Machine-learning estimates, not calculations

When Ga migration by the vacancy mechanism in Ir [Fm-3m] (fcc, on Ir's site, paired with a vacancy of Ir) is calculated with ML-estimated r2SCAN, the migration barrier is 2.38 eV.

When substitutional H on the C sublattice diffusing with a C vacancy, q = +1 in diamond is calculated with ML-r2SCAN, the migration energy is 3.24 eV.

When diffusing Ti interstitials, q = +1 in In0.5Ga0.5As, with In and Ga in alternate (001) planes (the real alloy is mostly random) is calculated with ML-estimated HSE06, the migration energy is 1 eV.

When C migration by the interstitial mechanism in Si3N4 [P63/m] (β-phase, charge +2) is calculated with ML-predicted HSE06, the activation energy for migration is 1.04 eV.

When diffusing Re interstitials [+3] in BN (hexagonal) is calculated with ML-r2SCAN, the hopping barrier for long-range diffusion is 0.86 eV.

When substitutional B on the Ti sublattice diffusing with a Ti vacancy in TiSi2 (C54) is calculated with ML-predicted r2SCAN, the migration barrier is 3.66 eV.

We ran ML-predicted r2SCAN on migration of interstitial niobium in AlAs [F-43m] (zinc-blende, charge 0) and found that its diffusion barrier is 1.82 eV.

When phosphorus migration by the interstitial mechanism in Y2O3 [Ia-3] (bixbyite, charge +5) is calculated with surrogate HSE06, the kinetic barrier to long-range diffusion is 2.58 eV.

When S interstitial, q = +2 in GaAs [F-43m] (zinc-blende) is calculated with surrogate HSE06, the hopping barrier for long-range diffusion is 1.42 eV.

When substitutional Hf on the Zn sublattice diffusing with a Zn vacancy in the 0 charge state in zinc-blende ZnSe is calculated with estimated HSE06, the migration barrier is 1.64 eV.

We ran estimated r2SCAN on diffusing P interstitials in the +3 charge state in CdTe [F-43m] (zinc-blende) and found that its diffusion barrier is 0.92 eV.

We ran estimated r2SCAN on Cr atom at an interstitial site in the 0 charge state in GeO2 [P42/mnm] (rutile) and found that its migration barrier is 0.64 eV.

We ran ML-estimated HSE06 on Te substituting O and migrating via a O vacancy in the 0 charge state in ZrO2 (monoclinic) and found that its activation energy for migration is 3.08 eV.

When Sc migration by the interstitial mechanism in GaN [P63mc] (wurtzite, charge +1) is calculated with ML-HSE06, the migration barrier is 1.9 eV.

We ran ML-HSE06 on Cl on the O site paired with a O vacancy with charge +3 in BeO [P63mc] (wurtzite) and found that its migration energy is 2.8 eV.

We ran surrogate r2SCAN on the +2 state of interstitial Co in GaP [F-43m] (zinc-blende) and found that its migration enthalpy is 0.75 eV.

When substitutional Te on the N sublattice diffusing with a N vacancy carrying total charge +2 in Si2N2O [Cmc21] (orthorhombic) is calculated with surrogate r2SCAN, the long-range migration barrier is 4.36 eV.

We ran ML-predicted r2SCAN on the 0 state of Zr(i) in ZnTe [F-43m] (zinc-blende) and found that its migration barrier is 1.36 eV.

We ran surrogate r2SCAN on interstitial In diffusion in SiC [F-43m] (3C, charge +3) and found that its migration energy is 3.3 eV.

When the Mn interstitial, q = +2 in BAs [F-43m] (zinc-blende) is calculated with ML-predicted r2SCAN, the rate-limiting migration barrier is 1.95 eV.

We ran surrogate HSE06 on Sb interstitial, q = +3 in YOF [R-3m] (rhombohedral) and found that its activation energy for migration is 2.12 eV.

We ran estimated r2SCAN on the 0 state of W on Al moving with a neighbouring V_Al in α-Al2O3 and found that its activation energy for migration is 2.97 eV.

When mobile interstitial P, q = +5 in MgO [Fm-3m] (rock-salt) is calculated with ML-predicted r2SCAN, the migration enthalpy is 3.17 eV.

We ran ML-predicted HSE06 on the +1 state of N(O) diffusing via V(O) in HfO2 [Pca21] (polar orthorhombic) and found that its migration energy is 1.35 eV.